Estimates for ideal, clean interfaces

ML-r2SCAN+rVV10 gives the Cmcm Nb2B3(010)/F-43m CdTe(110) interface (remark: this method failed a lab check: work of separation) a separation work of 1.92 J/m².
ML-r2SCAN+rVV10 gives Ru(0001) on Ni2Si(210) (Co2Si structure) (remark: this method has passed no lab check, and failed one on pairs that react) an ideal work of separation (W_sep) of 4.52 J/m².
ML-r2SCAN+rVV10 predicts that the Im-3m Nb(110)/I4/mmm Ca2ZnN2(110) interface (remark: this method failed a lab check: work of separation) has a separation work of 2.61 J/m².
ML-r2SCAN+rVV10 gives I4/mmm WSi2(110) on Fm-3m Co2MnGa(110) a separation work of 4.19 J/m².
ML-r2SCAN+rVV10 predicts that the P4/mmm NbIr(101)/I4/mmm Y2BiO2(101) interface has a separation work of 1.97 J/m².
ML-r2SCAN+rVV10 gives the P6/mmm HfB2(0001)/Pnnm FeAs2(010) interface (remark: this method failed a lab check: work of separation) a separation work of 3.29 J/m².
ML-r2SCAN+rVV10 gives the P6/mmm VB2(10-11)/Im-3m V(100) interface a separation work of 4.38 J/m².
ML-r2SCAN+rVV10 gives P63/mmc Tl(0001) on P63/mmc Lu(10-10) a separation work of 2 J/m².
ML-r2SCAN+rVV10 gives the P21212 Pd7Se4(100)/Pm-3m YbHg(100) interface a separation work of 3.29 J/m².
ML-r2SCAN+rVV10 predicts that the I4/mcm TiSb2(101)/P4/mmm TiAl(110) interface has a separation work of 2.28 J/m².
ML-r2SCAN+rVV10 predicts that the F-43m CdS(110)/Pnma ScAlO3(100) interface has a separation work of 0.64 J/m².
ML-r2SCAN+rVV10 predicts that Fd-3m LaNi2(100) on Pm-3m LaZn(100) has a separation work of 2.63 J/m².
ML-r2SCAN+rVV10 gives the Fd-3m Bi2Ru2O7(100)/Cmcm ZrSi2(010) interface a separation work of 3.58 J/m².
ML-r2SCAN+rVV10 predicts that the P63/mmc Zr(10-11)/P3121 Te(10-10) interface (remark: this method failed a lab check: work of separation) has a separation work of 3.02 J/m².
ML-r2SCAN+rVV10 gives Pm-3m VRh3(100) on Pnma IrGe(001) a separation work of 4.06 J/m².
ML-r2SCAN+rVV10 gives the C2/m MnPS3(001)/Fm-3m LaP(100) interface a separation work of 0.45 J/m².